Calculated results with some random noise added

Compound, Space group, System, Functional, Remark, Result
cubic ZnTe, F-43m, nitrogen-nitrogen pair (N_Te–N_Te), approximate HSE, the host may rearrange around N_Te–N_Te(+2), transition level above valence band (+2/-2) 0.75 eV
zinc-blende InP, F-43m, Be on In's site next to P on In's site, approximate HSE, -, transition level above valence band (+1/0) 0.49 eV